# Machine-learning estimates for materials that may not exist (not first-principles results)

Crystal; Symmetry; Case; Functional; Remark; Result
Al alloyed with Ca (T = 450 K); -; -; ML-r²SCAN; -; grain-boundary segregation free energy ΔG_seg -1.12 eV
KAu(N3)4; C2/c; -; ML-r²SCAN; -; low-frequency dielectric constant 5.65
CuPdO2; P42/mmc; neutral O vacancy, O-rich; ML-r²SCAN; -; defect formation enthalpy ΔHf 2.93 eV
GaP(110)/InGa3N4(010) [wurtzite (11-20)] heterojunction; -; -; ML-r²SCAN+rVV10 with HSE06 band edges; -; hole barrier from GaP into InGa3N4 0.83 eV
C14H10O10; #2; -; ML-r²SCAN; -; CBM effective mass 4.5 m₀
melt-quenched amorphous B-Hf-Sr-O (cation ratio B:Hf:Sr = 79:11:10); -; -; ML-r²SCAN+rVV10; a learned potential made the glass; energy of formation from the elements -2.80 eV/atom
interface of CaZrO3 with BaSnO3 grown on NdGaO3(001); -; -; an ML model of a dielectric-dependent hybrid+SOC; this method failed a lab check; hole barrier from CaZrO3 into BaSnO3 0.34 eV
interface of β-AlIn0.25Ga0.75O3 with β-Al0.5In0.25Ga1.25O3 grown on β-Ga2O3(010); -; -; an ML model of a dielectric-dependent hybrid+SOC; this method failed a lab check; hole barrier from β-AlIn0.25Ga0.75O3 into β-Al0.5In0.25Ga1.25O3 -0.18 eV
Ca2ScNbHf2O10; P-1; -; ML-PBE0; -; electronic contribution to the dielectric constant 3.83
interface of Sr0.5Pb0.5TiO3 with KNb0.25Sb0.75O3 grown on KTaO3(001); -; -; an ML model of a dielectric-dependent hybrid+SOC; this method failed a lab check; electron barrier from Sr0.5Pb0.5TiO3 into KNb0.25Sb0.75O3 -1.06 eV
AuCrSe2; #166; -; ML-r²SCAN and PBEsol+U; -; low-frequency dielectric constant 12.8
Sr4Mg7Ni2O13; #7; -; ML-HSE06; -; estimated bandgap energy 3.86 eV
TiPtGa; #216; Ga hopping between interstitial positions, path: the easiest; ML-HSE06 on a learned potential's paths; -; migration energy 0.76 eV
Ru in Ni at 500 K; -; -; ML-r²SCAN; -; grain-boundary segregation free energy ΔG_seg -0.23 eV
Mn4V4In3B6O23; #11; -; ML-r²SCAN+U; -; estimated bandgap energy 1.16 eV
La2Te4O11; #15; -; ML-r²SCAN; -; CBM effective mass 2.55 m₀
Ti2Ta3Ni13Se2; #115; (001)-oriented surface; an ML model of the study of adsorption in HSE06+D4 (starting from r²SCAN's structures); -; CO adsorption energy (HSE06+D4) -0.22 eV
interface of AlGaSb (68.75% Al) with InAlAs (56.25% In) grown on GaSb(001); -; -; ML-HSE06+SOC; this method failed a lab check; hole barrier from Al0.6875Ga0.3125Sb into In0.5625Al0.4375As 0.41 eV
SiGe(110)/RbDyO2(10-14); -; -; ML-r²SCAN+rVV10; this method failed a lab check; ideal work of separation 0.93 J m⁻²
melt-quenched amorphous W-Te-Hf-Ir (26 at.% Te, 22 at.% Hf and 13 at.% Ir, balance W); -; -; ML-r²SCAN; a learned potential made the glass; mass density 13.63 g/cm3
CsMo3Br3Cl4; #148; -; ML-r²SCAN+U+rVV10; -; valence-band hole effective mass 10.7 m₀
RbK2BAs2; #15; (11-1)-oriented surface; ML-r²SCAN+rVV10; -; surface energy γ 0.31 J m⁻²
GdTaO4(001)/Bi4Ge3O12(100) heterojunction; -; -; ML-r²SCAN+rVV10 with HSE06 band edges; 4f levels left out; hole barrier from GdTaO4 into Bi4Ge3O12 -0.50 eV
LiSn2Br5; #72; -; ML-r²SCAN; -; r2SCAN high-frequency relative permittivity 4.84